Estimated by a model fitted to DFT

alpha-quartz silica, (V$_{Si}$ + K$_{i}$) complex / estimated HSE (remark: shallow levels aren't counted) / trap level E$_t$ − E$_v$ (3-/2-): 5.34 eV
cubic boron arsenide in F$\bar{4}$3m, (Cu$_{i}$ + H$_{i}$) complex / ML-estimated HSE / pair binding energy (> 0 is attractive) for Fermi level at the conduction band minimum: 1.05 eV
monoclinic zirconia in P2$_1$/c, diffusion of the Mn$_{Zr}$-V$_{Zr}$ complex, q = -1 / ML-predicted HSE / migration barrier: 2.94 eV
zinc blende silicon carbide, (Bi$_{C}$ + K$_{i}$) complex / estimated HSE / pair binding energy (> 0 is attractive) for (Bi$_{C}$-K$_{i}$) (q = +1) formed from Bi$_{C}$ (q = 0) + K$_{i}$ (q = +1): 0.27 eV
Si (silicon), O in an interstitial position next to vanadium in an interstitial position / estimated HSE / pair binding energy (> 0 is attractive) for neutral pair from neutral constituents: 0.66 eV
Ge (germanium), (Sb$_{Ge}$ + C$_{i}$) complex / ML-HSE / pair binding energy (> 0 is attractive) for (Sb$_{Ge}$-C$_{i}$) (q = 0) formed from Sb$_{Ge}$ (q = +1) + C$_{i}$ (q = -1): 0.48 eV
HfSiO$_4$ (hafnium silicate) in I4$_1$/amd, Be in an interstitial position next to vanadium in an interstitial position / ML-HSE / pair binding energy (> 0 is attractive) for (Be$_{i}$-vanadium$_{i}$) (q = 0) formed from Be$_{i}$ (q = 0) + vanadium$_{i}$ (q = 0): 1.16 eV
theta-alumina, (C$_{O}$ + V$_{O}$) complex / ML-estimated HSE (remark: shallow levels aren't counted) / trap level E$_t$ − E$_v$ (2-/-): 4.97 eV
ZnS in F-43m, Ta migration by the vacancy mechanism, zinc-blende, on Zn's site, paired with a vacancy of Zn, charge +1 / surrogate r²SCAN / migration barrier: 1.8 eV
wurtzite GaN in P63mc, vacancy of Ga next to interstitial Li / surrogate HSE / pair binding energy (> 0 is attractive) for (V$_{Ga}$-Li$_{i}$) (q = -2) formed from V$_{Ga}$ (q = -3) + Li$_{i}$ (q = +1): 3.37 eV
anatase titanium dioxide in I4$_1$/amd, (N$_{O}$ + Zr$_{Ti}$) complex / ML-predicted HSE / pair binding energy (> 0 is attractive) for Fermi level at the conduction band minimum: -0.21 eV
HfO2 in Pca21, vacancy of Hf next to interstitial Cr / surrogate HSE / pair binding energy (> 0 is attractive) for Fermi level at the host's own trapped hole's level: 2.12 eV
MgO in Fm-3m, Cl on O's site next to interstitial Mn / ML-predicted HSE (remark: shallow levels aren't counted) / trap level E$_t$ − E$_v$ (0/+): 5.52 eV
InP (indium phosphide), (Y$_{In}$ + In$_{i}$) complex / ML-estimated HSE (remark: shallow levels aren't counted) / trap level E$_t$ − E$_v$ (+/3+): 0.68 eV
C-type yttrium oxide, (Li$_{Y}$ + V$_{O}$) complex / estimated HSE (remark: shallow levels aren't counted) / trap level E$_t$ − E$_v$ (-/0): 4.02 eV
β-silicon nitride in P6$_3$/m, (Sc$_{Si}$ + O$_{i}$) complex / ML-estimated HSE / pair binding energy (> 0 is attractive) for (Sc$_{Si}$-O$_{i}$) (q = -3) formed from Sc$_{Si}$ (q = -1) + O$_{i}$ (q = -2): -0.44 eV
ZnO (zinc oxide), (C$_{Zn}$ + Cl$_{O}$) complex / estimated HSE / pair binding energy (> 0 is attractive) for (C$_{Zn}$-Cl$_{O}$) (q = +3) formed from C$_{Zn}$ (q = +2) + Cl$_{O}$ (q = +1): -0.59 eV
monoclinic gallium oxide, (Fe$_{Ga}$ + Fe$_{i}$) complex / surrogate HSE / pair binding energy (> 0 is attractive) for neutral pair from neutral constituents: 0.82 eV
rutile GeO2 in P42/mnm, S on O's site next to interstitial Ge / estimated HSE (remark: shallow levels aren't counted) / trap level E$_t$ − E$_v$ (2+/4+): 2.31 eV
GaAs (gallium arsenide), (As$_{Ga}$ + K$_{Ga}$) complex / surrogate HSE / pair binding energy (> 0 is attractive) for Fermi level at the conduction band minimum: 0.35 eV
zinc-blende ZnSe, B on Zn's site next to Ti on Zn's site / surrogate HSE / pair binding energy (> 0 is attractive) for (B$_{Zn}$-Ti$_{Zn}$) (q = +2) formed from B$_{Zn}$ (q = +1) + Ti$_{Zn}$ (q = +1): -0.14 eV
cubic diamond (carbon), vanadium on a lattice site next to O in an interstitial position / ML-HSE / pair binding energy (> 0 is attractive) for (vanadium$_{C}$-O$_{i}$) (q = -2) formed from vanadium$_{C}$ (q = 0) + O$_{i}$ (q = -2): 2.45 eV
AlN (aluminum nitride), (V$_{Al}$ + Li$_{i}$) complex / ML-predicted HSE / pair binding energy (> 0 is attractive) for neutral pair from neutral constituents: 6.02 eV
rutile SnO2 in P42/mnm, Ga on Sn's site next to interstitial C / ML-predicted HSE (remark: shallow levels aren't counted) / trap depth E$_c$ − E$_t$ (+/3+): 0.54 eV